Neural-network predictions for possibly hypothetical materials (not simulated directly).

Ba2AgCuS2F2 [P-4m2] | ML-r2SCAN with spin–orbit coupling | conduction-band spin splitting 0.0 meV